{"compound": "KAg2AlF6", "space_group": "P1", "method": "ML-DFT (r2SCAN)", "ΔE to next CB [eV]": 3.9}
{"compound": "TlMg₂NbO₆", "space_group": "I4/m, #87", "method": "ML-DFT (r2SCAN)", "ΔE to next CB [eV]": 2.0}
{"compound": "Cs₄In₆Sn₃O₁₇", "space_group": "Pbcn, #60", "method": "ML-r²SCAN+rVV10", "ΔE to next CB [eV]": 0.9}
{"compound": "AsS₂", "space_group": "P2₁, #4", "method": "ML-r²SCAN+rVV10", "ΔE to next CB [eV]": 0.1}
{"compound": "C₈H₁₆Cl₂S₂Te", "space_group": "Cc, #9", "method": "ML-r²SCAN+rVV10", "ΔE to next CB [eV]": 0.0}
{"compound": "Ba₂YInS₅", "space_group": "Cmc2₁, #36", "method": "ML-r²SCAN+rVV10", "ΔE to next CB [eV]": 0.3}
{"compound": "SnTa₄O₁₁", "space_group": "Cmce, #64", "method": "ML-DFT (r2SCAN)", "ΔE to next CB [eV]": 0.0}
{"compound": "B₁₂H₁₄N₄S₂", "space_group": "P1̄, #2", "method": "ML-r²SCAN+rVV10", "ΔE to next CB [eV]": 0.2}
{"compound": "CdI₂", "space_group": "P3̄m1, #164", "method": "ML-r²SCAN+rVV10", "ΔE to next CB [eV]": 1.8}
{"compound": "ordered Ba₀.₅Ca₀.₅ZrO₃", "space_group": "R3̄m, #166", "method": "ML-DFT (r2SCAN)", "ΔE to next CB [eV]": 0.2}
{"compound": "C₁₄H₂₂", "space_group": "P2₁/c, #14", "method": "ML-r²SCAN+rVV10", "ΔE to next CB [eV]": 0.0}
{"compound": "La6Ta12Te3WO39", "space_group": "P63/mmc", "method": "ML-DFT (r2SCAN)", "ΔE to next CB [eV]": 0.0}
{"compound": "Cd₃(AlO₃)(PO₄)", "space_group": "Pna2₁, #33", "method": "ML-DFT (r2SCAN)", "ΔE to next CB [eV]": 1.7}
{"compound": "Na2CdP4O12", "space_group": "Pnma", "method": "ML-DFT (r2SCAN)", "ΔE to next CB [eV]": 0.5}
{"compound": "Ca3YRhO6", "space_group": "R-3c", "method": "ML-DFT (r2SCAN)", "ΔE to next CB [eV]": 0.0}
{"compound": "C₁₅H₁₅NbAu₄", "space_group": "P1̄, #2", "method": "ML-r²SCAN+rVV10", "ΔE to next CB [eV]": 0.3}
{"compound": "Pb4Ti2Sb2O13", "space_group": "Imm2", "method": "ML-DFT (r2SCAN)", "ΔE to next CB [eV]": 0.3}
{"compound": "RbKMgCl₄", "space_group": "Pnma, #62", "method": "ML-DFT (r2SCAN)", "ΔE to next CB [eV]": 1.1}
{"compound": "Fe₈Ti₃O₁₈", "space_group": "P3, #143", "method": "ML-DFT (r2SCAN)", "ΔE to next CB [eV]": 0.0}
{"compound": "Y₂NF₃", "space_group": "P4₂/mcm, #132", "method": "ML-DFT (r2SCAN)", "ΔE to next CB [eV]": 0.3}
{"compound": "Li3UN3", "space_group": "Pm-3m", "method": "ML-DFT (r2SCAN)", "ΔE to next CB [eV]": 0.2}
{"compound": "AgSbOTe", "space_group": "R3m", "method": "ML-r²SCAN+rVV10", "ΔE to next CB [eV]": 1.2}
{"compound": "SrSc₂TiO₆", "space_group": "Immm, #71", "method": "ML-DFT (r2SCAN)", "ΔE to next CB [eV]": 0.1}
{"compound": "C₁₄Ga₁₅BrCl₂O", "space_group": "P2₁, #4", "method": "ML-r²SCAN+rVV10", "ΔE to next CB [eV]": 0.2}